Estimates for ideal, clean interfaces

| Crystal | Theory | Remark | Ideal work of separation (W$_{sep}$) [J/m2] |
|---|---|---|---|
| P63/mmc Tm(0001) on I4/mmm Ca4As2O(001) | surrogate r2SCAN+rVV10 | this method failed a lab check: work of separation | 1.23 |
| NdGa$_{2}$(10$\bar{1}$2)/Ni$_{3}$P(110) interface | surrogate r2SCAN+rVV10 | - | 2.58 |
| TiAl(101)/Si(110) interface | surrogate r2SCAN+rVV10 | this method failed a lab check: work of separation | 2.97 |
| P-6m2 WN(10-10) on Pmmn RuB2(001) | surrogate r2SCAN+rVV10 | - | 2.4 |
| FeCo(110)/AgInTe$_{2}$(110) interface | surrogate r2SCAN+rVV10 | this method failed a lab check: work of separation | 1.61 |
| Cr$_{5}$B$_{3}$(112)/Cu(100) interface | surrogate r2SCAN+rVV10 | - | 3.73 |
| RuIn$_{3}$(101)/cubic C(110) interface | surrogate r2SCAN+rVV10 | - | 2.85 |
| PrCd(111)/MgAg(100) interface | surrogate r2SCAN+rVV10 | - | 1.95 |